1. LuGe2 (Cmcm): ML-r2SCAN bare intraband plasma frequency ħω_p 5.8 eV
2. ZrSc10NbFe4Co4 (C2/m): ML-r2SCAN bare intraband plasma frequency ħω_p 2.1 eV
3. Ag6AuZn2 (C2/m): ML-r2SCAN bare intraband plasma frequency ħω_p 7.9 eV
4. YMg3Al2Zn14Ag7 (P-3m1): ML-r2SCAN bare intraband plasma frequency ħω_p 5.1 eV
5. Pt2MgZn2 (P4/mbm): ML-r2SCAN bare intraband plasma frequency ħω_p 6.1 eV
6. Hf6F2NO2 (C2/m): ML-r2SCAN bare intraband plasma frequency ħω_p 2.9 eV
7. VMg8 (I4/mmm): ML-r2SCAN bare intraband plasma frequency ħω_p 3.9 eV
8. TaRhU2 (Pnma): ML-r2SCAN bare intraband plasma frequency ħω_p 2.0 eV
9. Y2PtBZr4 (Amm2): ML-r2SCAN bare intraband plasma frequency ħω_p 2.4 eV
10. SScCu2As4 (P4mm): ML-r2SCAN bare intraband plasma frequency ħω_p 5.0 eV
11. TiNbV (Cmcm): ML-r2SCAN bare intraband plasma frequency ħω_p 3.9 eV
12. SrYRh6B4 (P4/m): ML-r2SCAN bare intraband plasma frequency ħω_p 3.3 eV
13. PtAg5Au4 (P4/mmm): ML-r2SCAN bare intraband plasma frequency ħω_p 7.5 eV
14. Cu3Au2Zn2 (C2/m): ML-r2SCAN bare intraband plasma frequency ħω_p 7.8 eV
15. CeNiRhSn (F-43m): ML-r2SCAN bare intraband plasma frequency ħω_p 2.3 eV
16. Cr8CTe3S3 (R-3m): ML-r2SCAN+rVV10 bare intraband plasma frequency ħω_p 1.7 eV
17. Ta6CuIr (I4/mmm): ML-r2SCAN bare intraband plasma frequency ħω_p 4.3 eV
18. YAgGa (P-62m): ML-r2SCAN bare intraband plasma frequency ħω_p 3.6 eV
19. SrAg2Sn (Pmmn): ML-r2SCAN bare intraband plasma frequency ħω_p 2.7 eV
20. BaCaNi3 (Cmcm): ML-r2SCAN bare intraband plasma frequency ħω_p 2.6 eV
21. Ti2Ga2CuSnIr2 (Cm): ML-r2SCAN bare intraband plasma frequency ħω_p 2.8 eV
22. CaMg2Ga6 (Immm): ML-r2SCAN bare intraband plasma frequency ħω_p 4.4 eV
23. CaNiGa3Sc (Cmcm): ML-r2SCAN bare intraband plasma frequency ħω_p 3.8 eV
24. Cr3Os2Ir (R3m): ML-r2SCAN bare intraband plasma frequency ħω_p 4.2 eV
25. La2Pd9Sc (P4/mmm): ML-r2SCAN bare intraband plasma frequency ħω_p 3.9 eV
26. DyRh2B2C (I4/mmm): ML-r2SCAN bare intraband plasma frequency ħω_p 4.8 eV
27. LaScPd4Cu2 (R-3m): ML-r2SCAN bare intraband plasma frequency ħω_p 4.1 eV
28. TlGaP (Pnma): ML-r2SCAN bare intraband plasma frequency ħω_p 3.3 eV
29. La5In5Sn (P-4): ML-r2SCAN bare intraband plasma frequency ħω_p 1.8 eV
30. SrPd2In5 (Immm): ML-r2SCAN bare intraband plasma frequency ħω_p 4.9 eV
31. Ag2ZnSbS4 (P2/m): ML-r2SCAN bare intraband plasma frequency ħω_p 3.2 eV
32. HfNiPdIn (F-43m): ML-r2SCAN bare intraband plasma frequency ħω_p 4.5 eV